Estimates, from a fitted model

# ML-estimated second-order elastic constant C13 [GPa]; ML-estimated melting point [K]; ML-estimated formation enthalpy [eV/at.]; ML-estimated volume modulus [gigapascals]; ML-estimated characteristic Debye temperature [K]
Pr2GdP2GaS11 is 34.9, 1318, -1.4, 49.2, 270
ordered Al0.25Ga0.75 is 46.4, 410, -0.05, 62, 290
Cu2SiO4 is 82, 1477, -1.8, 96, 480
Sr2Pb7O16 (strontium lead oxide) is 75, 1385, -1.3, 123, 280
Nd(HS)3 is 21.8, 794, -1.0, 33.5, 280
ZnP2O4 is 22.1, 808, -2.0, 38.8, 340
Co0.2Pd0.8Br2 (cobalt palladium bromide) is 10.1, 617, -0.52, 16.9, 130
TlYbK9As3Se11 is 12.9, 915, -1.1, 18.4, 160
NiB1.22Zn0.75 (P6/mmm) is 134, 1291, -0.25, 175, 520
TlGaAs2 (thallium gallium arsenide) is 49.6, 964, -0.19, 64, 240
intermetallic DyAl2GaNi4 is 91, 1554, -0.58, 130, 370
GeO (germanium monoxide) is 10.7, 1023, -1.4, 39.6, 380
F6Na2Pt is 25.8, 835, -2.3, 34.1, 270
Ni2HoB2N is 142, 1921, -0.78, 205, 430
Yb2Au5F21 (ytterbium gold fluoride) is 19.9, 659, -2.0, 24.5, 170
B1.9Sr0.1NaO4 (I4/mmm) is 24.6, 965, -2.5, 36.6, 430
Ga3Ge2 is 41.4, 518, -0.03, 65, 280
LuTa3 is 93, 2259, 0.02, 133, 180
NdS12 (neodymium sulfide) is 11.9, 564, -0.44, 14.5, 200
intermetallic DyAl3Ir is 74, 1839, -0.8, 119, 330
Mo5SiV2 is 156, 2369, -0.28, 249, 490
intermetallic GdBePd is 72, 1440, -0.60, 92, 250
B3Mo5 is 205, 2670, -0.39, 305, 590
F2 is 2.73, 78.0, -0.22, 4.01, 160